Approximate values: calculated results with some random noise added.

Property: binding energy E_b for E_F = E_v + E_g/2 (positive = bound); system: the complex formed by a Ge-for-La substitution and an Y-for-La substitution in A-type La2O3; approximate HSE06 value: about 0.0 eV.
Based on approximate HSE06, the binding energy E_b for La(Zr)⁰ + V(O)⁺² -> (La(Zr)–V(O))⁺² (positive = bound) for La on Zr's site next to a vacancy of O in ZrSiO4 (I41/amd) is estimated at 0.7 eV.
For the complex formed by an Al-for-La substitution and a Sr-for-La substitution in hexagonal La2O3 (remark: the host may rearrange around Al_La–Sr_La(+1)), approximate HSE06 gives the (+1/0) donor level below the conduction band as about 5.13 eV.
Property: electron injection barrier; system: a film of Tl on GaN(0001) (remark: this method failed its lab check); approximate r²SCAN with HSE06 band edges value: about 0.77 eV.
We consider Ta on Hf's site next to a vacancy of Hf in HfZrO4 (Pc, an ordered alloy) (remark: the host may rearrange around Ta_Hf–v_Hf(0); the host may rearrange around v_Hf(-1); v_Hf can rearrange into a lower defect), for which the approximate r2SCAN binding energy E_b for Ta(Hf)⁺¹ + V(Hf)⁻¹ -> (Ta(Hf)–V(Hf))⁰ (positive = bound) is about 0.4 eV.
Estimated upper limit of the migration energy for three-dimensional diffusion for interstitial Cr (Cr(i)) diffusion in hexagonal La2O3 (P-3m1, triply positive, unpaired electrons: 3) (remark: The lowest form's or the saddle's largest moves, in the smaller cell and then in HSE06, add up to over 0.8 Å, so HSE06's value is less sure) (approximate r2SCAN): about 2.65 eV.
